Estimated by a model fitted to DFT

We ran surrogate HSE06 on the 1NN complex of the Hf_Al substitutional defect with the Li-on-Al substitution in α-Al2O3 and found that its association energy for Hf_Al(+1) + Li_Al(+1) → Hf_Al–Li_Al(+2) is 0.08 eV.

When Cr on Si's site next to Zn on C's site in 4H-SiC is calculated with ML-predicted HSE06 (remark: shallow levels aren't counted), the (+2/+1) level measured from the valence band maximum is 0.22 eV.

When substitutional In on the Ga site paired with a vacancy left by a missing Ga atom at nearest-neighbour distance in wurtzite GaN is calculated with ML-estimated HSE06 (remark: shallow levels aren't counted), the energy of the -1/-2 transition above the valence band top is 1.85 eV.